Predictions of a model fitted to DFT for possibly hypothetical materials (not first-principles results)

1. SrHf2N3 [Immm]: ML-DFT (r2SCAN) C66 102 GPa
2. Zr3Co2Cu [P4/mmm]: ML-DFT (r2SCAN) C66 56 GPa
3. CuSiP2 [#122]: ML-DFT (r2SCAN) C66 42 GPa
4. Sc-Ag-Pt compound Sc5Ag4Pt [#123]: ML-DFT (r2SCAN) C66 48 GPa